Output of a DFT surrogate for possibly hypothetical materials

ML-r²SCAN+rVV10 with HSE06 band edges predicts that the Pd(111)–monolayer Bi₂Te₃ interface (remark: this method failed a lab check) has an electron barrier of -0.4 eV.